Estimates for ideal, clean interfaces

crystal, method, remark, work of separation [J/m²]
fcc Cu (100) on top of orthorhombic MoO3 (100), estimated r2SCAN+rVV10, this method failed a lab check: work of separation, 1.1
cubic LaZn (110) on top of tetragonal MgF2 (110), estimated r2SCAN+rVV10, this method failed a lab check: work of separation, 0.8
C49 ZrSi2 (010) on top of tetragonal NbP (001), estimated r2SCAN+rVV10, -, 4.5
Co (0001) deposited on RuO2 (100), estimated r2SCAN+rVV10, "this method has passed no lab check, and failed one on pairs that react", 3.1